Surrogate-model predictions

crystal; functional; remark; result
Ga(010) coating on MgWO₄(010) (wolframite structure); estimated r2SCAN+rVV10; this method failed a lab check: a work of adhesion's change between two substrates; reversible work per unit area to separate the interface into two free surfaces 0.3 J/m2
P21/m Ta2Se3(10-1) on P-6m2 WC(10-10); estimated r2SCAN+rVV10; -; work per unit area to separate the interface into two free surfaces 0.6 J/m2
SrSn₂As₂(0001) covered by FeNi₃(111); estimated r2SCAN+rVV10; -; work per unit area to separate the interface into two free surfaces 1.7 J/m2
cubic GeTe(111) covered by Ta₃S₂(010); estimated r2SCAN+rVV10; this method failed a lab check: work of separation; work per unit area to separate the interface into two free surfaces 0.4 J/m2